Surrogate-model predictions

## 4H-SiC (P6₃mc), Mn(Si)-Be(Si) associate
estimated hybrid DFT (HSE06) results
Eb for p-type limit, EF = Ev (energy cost of separating the pair): 0.44 eV

## alpha-SnO (P4/nmm), Si(O)-In(Sn) associate
estimated hybrid DFT (HSE06) results
Eb for In(Sn)[−1] + Si(O)[+4] + h⁺ ⇌ (In(Sn)–Si(O))[+4] (energy cost of separating the pair): 1.63 eV

## C-type Y₂O₃, La(Y)-Ge(Y) associate
estimated hybrid DFT (HSE06) results
remark: shallow levels aren't counted
trap level Et − Ev (+1/−1): 3.69 eV

## Ge, Nᵢ-As(Ge) associate
estimated hybrid DFT (HSE06) results
Eb for As(Ge)[+1] + Nᵢ[−1] ⇌ (As(Ge)–Nᵢ)[0] (energy cost of separating the pair): 0.71 eV

## AlN, Taᵢ migration, 1+ charge state
ML-DFT (r2SCAN) results
migration barrier: 1.89 eV

## monoclinic ZrO₂, N(O)-Ba(Zr) associate
estimated hybrid DFT (HSE06) results
remark: shallow levels aren't counted
trap level Et − Ev (+2/0): 2.04 eV

## baddeleyite-type HfO₂, P(Hf)-La(Hf) associate
ML-hybrid DFT (HSE06) results
remark: shallow levels aren't counted
trap level Et − Ev (0/−2): 4.34 eV

## GaAs, Sc(Ga)-F(As) associate
estimated hybrid DFT (HSE06) results
Eb for neutral defects (energy cost of separating the pair): 0.91 eV

## sapphire (Al₂O₃), Va(Al)-Ba(Al) associate
ML-hybrid DFT (HSE06) results
Eb for Ba(Al)[0] + Va(Al)[0] ⇌ (Ba(Al)–Va(Al))[0] (energy cost of separating the pair): 3.03 eV

## beta-Ga2O3 (C2/m), Cl on O's site next to interstitial Cu
surrogate hybrid DFT (HSE06) results
remark: shallow levels aren't counted
trap depth Ec − Et (+3/+2): 2.69 eV

## rutile SnO2 (P42/mnm), As on O's site next to interstitial Na
ML-estimated hybrid DFT (HSE06) results
Eb for neutral defects (energy cost of separating the pair): 1.29 eV

## MgO (Fm-3m), Se on O's site next to interstitial Cr
estimated hybrid DFT (HSE06) results
Eb for neutral defects (energy cost of separating the pair): 0.44 eV